Estimated by a model fitted to DFT

Task: estimate the estimated r²SCAN+rVV10 result for tetragonal MnPd(110) with a trigonal TiTe$_2$(0001) overlayer.
Answer: interface separation energy 1.3 J/m²

Task: estimate the estimated r²SCAN+rVV10 result for Fm-3m PaN(111) on Fm-3m Mg2Sn(111) (remark: this method failed a lab check: work of separation).
Answer: interface separation energy 1.7 J/m²